# Values estimated by a neural network for materials that may not exist (not simulated directly)

At the ML-r2SCAN level, rhombohedral Pt3Ce4 (space group R-3m, no. 166) shows a reflectance at 633 nm of 59.2 %.
According to ML-r2SCAN, orthorhombic Y2TiIr3 (space group Cmmm, no. 65) has a reflectance at 633 nm of 54.2 %.
At the ML-r2SCAN level, orthorhombic CaLaIn4 (space group Imm2, no. 44) shows a reflectance at 633 nm of 57.4 %.
According to ML-r2SCAN, Zr2PdPt (space group Amm2) has a reflectance at 633 nm of 54.0 %.
At the ML-r2SCAN level, orthorhombic CaZn2Ga5 (space group Immm, no. 71) shows a reflectance at 633 nm of 72.9 %.
According to ML-r2SCAN, cubic Sc3AlN (space group Pm-3m, no. 221) has a reflectance at 633 nm of 54.1 %.
According to ML-r2SCAN, trigonal Pt7Cu2 (space group P-31m, no. 162) has a reflectance at 633 nm of 75.1 %.
At the ML-r2SCAN level, V5W4Mn (space group P4/mmm) shows a reflectance at 633 nm of 57.1 %.
According to ML-r2SCAN, cubic Mg3Zn9Sn4 (space group Pm-3m, no. 221) has a reflectance at 633 nm of 77.7 %.
At the ML-r2SCAN level, hexagonal Ti3Ge2Ga3 (space group P-62m, no. 189) shows a reflectance at 633 nm of 53.0 %.
At the ML-r2SCAN level, rhombohedral BaPdAuPt (space group R3m, no. 160) shows a reflectance at 633 nm of 46.4 %.
At the ML-r2SCAN level, trigonal YHfZn2Ga2 (space group P-3m1, no. 164) shows a reflectance at 633 nm of 50.5 %.
At the ML-r2SCAN level, BaRhInBi (space group R3m) shows a reflectance at 633 nm of 50.2 %.
At the ML-r2SCAN level, triclinic Ni2Ga2Ba (space group P1, no. 1) shows a reflectance at 633 nm of 52.5 %.
At the ML-r2SCAN level, cubic Hf15Co (space group Pm-3m, no. 221) shows a reflectance at 633 nm of 57.7 %.
At the ML-r2SCAN level, LaPd5Ga2Pt (space group P4/mmm) shows a reflectance at 633 nm of 56.9 %.
According to ML-r2SCAN, orthorhombic Al12Cr2Ga19Ag3 (space group Fmmm, no. 69) has a reflectance at 633 nm of 74.9 %.
At the ML-r2SCAN level, tetragonal TaNb5W2 (space group I4/mmm, no. 139) shows a reflectance at 633 nm of 55.4 %.
At the ML-r2SCAN level, tetragonal LaSc2Al21Cu15 (space group P4/mmm, no. 123) shows a reflectance at 633 nm of 59.5 %.
According to ML-r2SCAN, Rb2ZnAl2 (space group C2/m) has a reflectance at 633 nm of 43.4 %.
At the ML-r2SCAN level, tetragonal La2PdGa7 (space group P-4m2, no. 115) shows a reflectance at 633 nm of 62.7 %.
At the ML-r2SCAN level, cubic VIrRu2 (space group Pm-3m, no. 221) shows a reflectance at 633 nm of 69.4 %.
According to ML-r2SCAN, hexagonal Zr3CuSi2Al3 (space group P-62m, no. 189) has a reflectance at 633 nm of 53.7 %.
At the ML-r2SCAN level, monoclinic Ba8CuN2 (space group C2/m, no. 12) shows a reflectance at 633 nm of 34.4 %.
At the ML-r2SCAN level, tetragonal LaZrFe4Si4 (space group P4/mmm, no. 123) shows a reflectance at 633 nm of 49.4 %.
According to ML-r2SCAN, hexagonal Ni6Sc2Rh (space group P-62m, no. 189) has a reflectance at 633 nm of 60.5 %.
At the ML-r2SCAN level, PdTl (space group Pm-3m) shows a reflectance at 633 nm of 50.8 %.
At the ML-r2SCAN level, F3AuSb2 (space group P4/mmm) shows a reflectance at 633 nm of 46.2 %.
According to ML-r2SCAN, cubic Ti7MnAl24 (space group Pm-3m, no. 221) has a reflectance at 633 nm of 54.8 %.
According to ML-r2SCAN, monoclinic YSc2Au6 (space group C2/m, no. 12) has a reflectance at 633 nm of 49.1 %.
At the ML-r2SCAN level, Zr4RhAl3 (space group P4/mmm) shows a reflectance at 633 nm of 58.1 %.
At the ML-r2SCAN level, Mg2In3Pt3 (space group Immm) shows a reflectance at 633 nm of 68.1 %.